## BaCaS2 (Pnma)
ML-HSE06 results
predicted VBM–CBM gap: 3.07 eV

## Mg4Ni7MoRh2 (No. 2)
ML-HSE06 results
predicted VBM–CBM gap: 0.00 eV

## Mg2GeSnP4 (No. 82)
ML-GW (G0W0@r2SCAN) results
predicted VBM–CBM gap: 2.51 eV

## Fr2GeF6 (No. 164)
ML-HSE06 results
predicted VBM–CBM gap: 8.32 eV

## PbPt2O6 (No. 12)
ML-HSEsol results
predicted VBM–CBM gap: 1.86 eV

## strontium sulphate (No. 2)
ML-HSE06 results
predicted VBM–CBM gap: 7.69 eV

## C34H30N4S2 (P-1)
ML-HSE06 results
predicted VBM–CBM gap: 2.52 eV

## NaBa4Ti2ON5 (No. 166)
ML-HSE06 results
predicted VBM–CBM gap: 2.67 eV